Na3AuH4 [Cmcm] by ML-DFT-r2SCAN -> atomisation energy per atom 2.24 eV atom⁻¹
ScMgB$_{3}$O$_{7}$ [Cmme, orthorhombic] by ML-DFT-HSE06 -> predicted band gap with SOC 5.97 eV